# Estimates from a network trained on simulations for real and hypothetical materials

At the ML-r2SCAN+rVV10 with HSE06 band edges level, NbSe₂(0001) (P6₃/mmc)/Bi₂TeO₆(010) (Cmce) (remark: this method failed a lab check) shows a Schottky barrier Φn of 1.07 eV. According to ML-r2SCAN+rVV10 with HSE06 band edges, Al(111) (Fm-3m)/Li₃NbO₄(110) (I-43m) (remark: this method failed a lab check) has a Schottky barrier Φn of 0.84 eV. According to ML-r2SCAN+rVV10 with HSE06 band edges, CaAg(111) (Cmcm)/As₂Te₃(001) (C2/m) (remark: this method failed a lab check) has a Schottky barrier Φn of 0.07 eV. At the ML-r2SCAN+rVV10 with HSE06 band edges level, P-6m2 MoP(0001) on F-43m ZnS(110) (remark: this method failed a lab check) shows a Schottky barrier Φn of 1.15 eV. According to ML-r2SCAN+rVV10 with HSE06 band edges, NbAs(001) (I4₁md)/Ba₅Nb₄O₁₅(0001) (P-3m1) (remark: this method failed a lab check) has a Schottky barrier Φn of 0.31 eV. At the ML-r2SCAN+rVV10 with HSE06 band edges level, TaB₂(10-11) (P6/mmm)/PbS(110) (Fm-3m) (remark: this method failed a lab check) shows a Schottky barrier Φn of -0.39 eV. At the ML-r2SCAN+rVV10 with HSE06 band edges level, ScGe(111) (Cmcm)/PtF₄(110) (Fdd2) (remark: this method failed a lab check) shows a Schottky barrier Φn of 1.16 eV. At the ML-r2SCAN+rVV10 with HSE06 band edges level, I41/amd Sn(100) on F-43m CdS(110) (remark: this method failed a lab check) shows a Schottky barrier Φn of 0.33 eV. According to ML-r2SCAN+rVV10 with HSE06 band edges, SiTe₂(01-11) (P-3m1)/NdSF(001) (P4/nmm) (remark: this method failed a lab check; 4f levels left out) has a Schottky barrier Φn of 0.17 eV. According to ML-r2SCAN+rVV10 with HSE06 band edges, R-3m Pt3Te4(0001) on Pnma SrHfO3(001) (remark: this method failed a lab check) has a Schottky barrier Φn of 3.29 eV. At the ML-r2SCAN+rVV10 with HSE06 band edges level, I4/mcm Hf2Si(001) on Cmc21 Ag2GeS3(100) (remark: this method failed a lab check) shows a Schottky barrier Φn of 0.49 eV. At the ML-r2SCAN+rVV10 with HSE06 band edges level, Fm-3m Au(111) on P63mc AlN(0001)B, fit 2 (remark: this method failed a lab check) shows a Schottky barrier Φn of 3.50 eV. At the ML-r2SCAN+rVV10 with HSE06 band edges level, P63/mmc Mg(0001) on Pmc21 AlGaN2(100) [wurtzite (11-20)] (remark: this method failed a lab check) shows a Schottky barrier Φn of 1.93 eV. At the ML-r2SCAN+rVV10 with HSE06 band edges level, P4/mmm TaRu(110) on Pnma Sr2Si(100) (remark: this method failed a lab check) shows a Schottky barrier Φn of 0.07 eV. At the ML-r2SCAN+rVV10 with HSE06 band edges level, NiSb(0001) (P6₃/mmc)/MgO(100) (Fm-3m) (remark: this method failed a lab check) shows a Schottky barrier Φn of 2.97 eV. According to ML-r2SCAN+rVV10 with HSE06 band edges, Al(110) (Fm-3m)/CdP₂(100) (Pna2₁) (remark: this method failed a lab check) has a Schottky barrier Φn of 1.01 eV. According to ML-r2SCAN+rVV10 with HSE06 band edges, Ta₂C(01-11) (P-3m1)/K₃Sb(10-11) (P6₃/mmc) (remark: this method failed a lab check) has a Schottky barrier Φn of -0.31 eV. At the ML-r2SCAN+rVV10 with HSE06 band edges level, ZrN(100) (Fm-3m)/CdS(100) (F-43m), lattice match 2 (remark: this method failed a lab check) shows a Schottky barrier Φn of -0.12 eV. At the ML-r2SCAN+rVV10 with HSE06 band edges level, PtSn(10-10) (P6₃/mmc)/KTbS₂(0001) (R-3m), lattice match 3 (remark: this method failed a lab check; 4f levels left out) shows a Schottky barrier Φn of 2.85 eV. At the ML-r2SCAN+rVV10 with HSE06 band edges level, Al(111) (Fm-3m)/SrF₂(111) (Fm-3m) (remark: this method failed a lab check) shows a Schottky barrier Φn of 2.34 eV. According to ML-r2SCAN+rVV10 with HSE06 band edges, ZrRu(100) (Pm-3m)/Ga₂AsP(100) (P-4m2) [zincblende (110)] (remark: this method failed a lab check) has a Schottky barrier Φn of 1.08 eV. At the ML-r2SCAN+rVV10 with HSE06 band edges level, TiSi₂(111) (Fddd)/MgGeAs₂(100) (I-42d) (remark: this method failed a lab check) shows a Schottky barrier Φn of 0.86 eV. According to ML-r2SCAN+rVV10 with HSE06 band edges, ZrTe₂(0001) (P-3m1)/HfO₂(001) (Pbca) (remark: this method failed a lab check) has a Schottky barrier Φn of 2.22 eV. At the ML-r2SCAN+rVV10 with HSE06 band edges level, SrRuO₃(100) (Pnma)/Sr₄P₂O(001) (I4/mmm) (remark: this method failed a lab check) shows a Schottky barrier Φn of 1.30 eV.